# ML estimates for known or invented materials (not simulated directly)

crystal & space group & method & static permittivity \\
\hline
monoclinic ZnCsH3 & P2_1/c, monoclinic & ML-r²SCAN & 7 \\
tetragonal PbBe2GeP4 & I-4, tetragonal & ML-r²SCAN and r²SCAN+rVV10 & 13 \\
cubic Al6Ba4O12S & I-43m, cubic & ML-r²SCAN & 10 \\
monoclinic K2Sn3O8 & P2_1/m, monoclinic & ML-r²SCAN0 & 7 \\
orthorhombic phosphorus(V) oxide (P2O5) & Pmmn, orthorhombic & ML-r²SCAN & 5.9 \\
monoclinic CoNiY2O6 & P2_1/c, monoclinic & ML-r²SCAN+U and HSE06 & 17 \\
triclinic RhK2Rb2O4 & P-1, triclinic & ML-r²SCAN and HSE06 & 9 \\
Bi2MnScO6 & C2/c & ML-r²SCAN & 41 \\
C14H18O7 & P21 & ML-r²SCAN & 3.8 \\
Sr7Li8CaSb6As2 & P63/mmc & ML-r²SCAN & 17 \\
MgSnN2 & Pna21 & ML-r²SCAN & 9 \\
rhombohedral Mo3Al2LiO8 & R-3m, rhombohedral & ML-r²SCAN+U and HSE06 & 10 \\